Machine-learning estimates, not calculations

{"formula": "Nb3Te4(10-10) (P6_3/m) grown on RuAl(111) (Pm-3m)", "xc": "surrogate r2SCAN+rVV10", "work of separation per unit area [J m-2]": 3.4}
{"formula": "Ti(10-10) (P6_3/mmc) grown on Ni2Ge(100) (Pnma)", "xc": "surrogate r2SCAN+rVV10", "work of separation per unit area [J m-2]": 4.08}
{"formula": "Fd-3m LuRh2(100) on Pnma GdScO3(100)", "xc": "surrogate r2SCAN+rVV10", "remark": "this method failed a lab check: work of separation", "work of separation per unit area [J m-2]": 2.22}
{"formula": "BP(111)A (F-43m) grown on CuScO2(10-10) (P6_3/mmc)", "xc": "surrogate r2SCAN+rVV10", "work of separation per unit area [J m-2]": 1.79}
{"formula": "Pm-3m YbIn(100) on Pm-3m LaZn(111)", "xc": "surrogate r2SCAN+rVV10", "work of separation per unit area [J m-2]": 2.2}
{"formula": "MgAl2O4(100) (Fd-3m) grown on Co3O4(100) (Fd-3m)", "xc": "surrogate r2SCAN+rVV10", "work of separation per unit area [J m-2]": 5.03}
{"formula": "ScB2(10-11) (P6/mmm) grown on FePt(101) (P4/mmm)", "xc": "surrogate r2SCAN+rVV10", "work of separation per unit area [J m-2]": 3.86}
{"formula": "ThRh3(111) (Pm-3m) grown on PtSe2(0001) (P-3m1)", "xc": "surrogate r2SCAN+rVV10", "work of separation per unit area [J m-2]": 1.85}
{"formula": "TmTl(100) (Pm-3m) grown on Ba2CaWO6(110) (I4/m)", "xc": "surrogate r2SCAN+rVV10", "remark": "this method failed a lab check: work of separation", "work of separation per unit area [J m-2]": 2.55}
{"formula": "Fd-3m YIr2(110) on P6/mmm AlB2(0001)", "xc": "surrogate r2SCAN+rVV10", "work of separation per unit area [J m-2]": 4.66}
{"formula": "La(001) on CaWO4(112) (scheelite structure)", "xc": "surrogate r2SCAN+rVV10", "remark": "this method failed a lab check: a work of adhesion's change between two substrates", "interface separation energy [J m-2]": 1.19}
{"formula": "Co2MnGa(111) (Fm-3m) grown on Ni3B(001) (Pnma)", "xc": "surrogate r2SCAN+rVV10", "work of separation per unit area [J m-2]": 4.9}